Surrogate-model predictions for materials that may not exist

compound	functional	free energy of segregation to grain boundaries [eV]
O in Pd at 500 K	ML-DFT (r2SCAN)	-0.58
bismuth in copper at 500 K	ML-DFT (r2SCAN)	-1.04